At the ML-RPBE level, a (0001)-oriented Bi$_2$CeTe$_4$ surface (space group R$\bar{3}$m) shows an E$_{ads}$(N) from RPBE of 2.1 eV. At the ML-r²SCAN level, hexagonal MnO$_3$Sc shows an electron band mass of 1.2 m_e. At the ML-r²SCAN level, V6Ni4P5 (space group Pnnm) shows an intrinsic resistivity at 300 K of 119 uOhm cm. According to ML-r²SCAN, a (0 0 1)-oriented AgGe$_2$Sr surface (space group P2$_1$/m) has a vacuum work function of 3.5 eV. At the ML-r²SCAN level, Ca$_3$CuGe$_2$In$_3$ (space group P$\bar{6}$2m) shows a shear modulus G of 42 GPa. According to ML-HSEsol, GaTe$_2$Y (space group Fddd) has an ε$_∞$ of 13. According to ML-r²SCAN+rVV10, C$_{14}$H$_{12}$BrIN$_2$O$_3$ (space group P$\bar{1}$) has a formation energy from the elements of -0.1 eV/atom. At the ML-r²SCAN+rVV10 level, Bi$_2$Te$_3$(0001) with a Nb$_2$GaC(0001) overlayer (remark: this method failed a lab check) shows a W$_{sep}$ of 2.3 J/m².